Neither calculated nor measured, every value below is a machine-learned model's estimate of what the named method would find. Some random noise has been added.

We report the ML-estimated HSE06 complex binding energy (sum of the two neutral formation energies minus that of the neutral pair) for one Sb atom in place of a host Mo atom immediately neighbouring an adsorbed vanadium atom in monolayer MoTe2 as 2.4 eV.
If you need the neutral binding energy (referenced to the two isolated neutral defects, positive if pairing is favoured) for a defect pair in crystalline InGaZnO4, with Ga and Zn ordered in rows with Bi at a site normally held by In next to one O atom in an interstitial position, ML-estimated HSE06 gives 1.5 eV.
In ML-estimated HSE06, the complex binding energy (sum of the two neutral formation energies minus that of the neutral pair) associated with rutile TiO2 with the Si_O substitutional defect sitting right next to Ru on the Ti sublattice is 1.7 eV.
If you need the neutral complex binding energy for a pair of adjacent defects in monolayer WSe2 comprising substitutional Br on the Se site and one Li atom adsorbed on the sheet, ML-estimated HSE06 gives 1.0 eV.
Method: ML-estimated HSE06; property: neutral-state binding energy; structure: GaAs (F-43m) with an extra Pt atom between lattice sites sitting right next to a single Sb atom replacing Ga; value: about 0.8 eV.
The short answer is that the ML-estimated HSE06 pair binding energy for the first-neighbour pair formed by Bi occupying one O site and an interstitial Na atom in β-Ga2O3 (remark: all defects neutral) is 1.0 eV.
Next is the 1NN complex of one H atom in an interstitial position with the Ru_i defect in SiC (F-43m), where ML-estimated HSE06 puts the neutral-pair binding energy (positive when the pair is more stable than its separate neutral parts) at 1.3 eV.
The table lists the ML-estimated HSE06 binding energy (drop in energy from two distant neutral defects to one neutral pair) for Mg substituting for Ga paired with a single Bi atom replacing Sb at nearest-neighbour distance in zinc-blende GaSb as 0.44 eV.
The value we adopt for the ML-estimated HSE06 pairwise binding energy of Sc at a site normally held by La next to a vacancy left by a missing O atom in rhombohedral LaAlO3 (remark: all defects neutral) is about 0.57 eV.
Q: What is the ML-estimated HSE06 defect-pair binding energy for the F-on-Sb substitution and the H_i defect in adjacent positions in the GaSb (F-43m) lattice (remark: all defects neutral)? A: 2.0 eV.
If you need the association energy (energy released on pairing, with all species neutral) for the Pd-on-Zr substitution in the first coordination shell of one Li atom in place of a host Si atom in zircon, ZrSiO4, ML-estimated HSE06 gives about 2.3 eV.
In the case of the nearest-neighbour pair of the Ni interstitial and the Sb_N substitutional defect in wurtzite AlN, the neutral-pair binding energy (positive when the pair is more stable than its separate neutral parts) from ML-estimated HSE06 is 1.18 eV.
